# ML estimates (not calculations)

With ML-r2SCAN+rVV10, we obtain for C4H14N2O16Se6Cd2 (P-1) a hole effective mass of 6.1 m_e.